Estimated by a model fitted to DFT

m-HfO₂, Lu_{Hf}–Se_{O} center by surrogate hybrid DFT (HSE06) → pair binding energy (Lu_{Hf}⁻ + Se_{O}⁶⁺ → (Lu_{Hf}–Se_{O})⁵⁺, positive means attraction) 1.71 eV
alpha-Al₂O₃ (space group R-3c), Ge_{Al}–Sc_{Al} center by ML-predicted hybrid DFT (HSE06) → pair binding energy (Fermi energy at the valence band edge, positive means attraction) -0.1 eV
wurtzite AlN (space group P63mc), P on N's site next to Te on N's site by ML-hybrid DFT (HSE06) → pair binding energy (P_{N}⁰ + Te_{N}⁰ → (P_{N}–Te_{N})⁰, positive means attraction) 0.23 eV
4H-SiC (space group P6₃mc), Nb_{C}–Niᵢ center by estimated hybrid DFT (HSE06) → pair binding energy (Nb_{C}²⁺ + Niᵢ⁺ → (Nb_{C}–Niᵢ)³⁺, positive means attraction) 0.05 eV